Estimated by a model fitted to DFT

Calculations on C on the Hf site paired with a Nb_Hf substitution in m-HfO2 with estimated HSE06 yield a binding energy when E_F lies at mid-gap of 0.59 eV.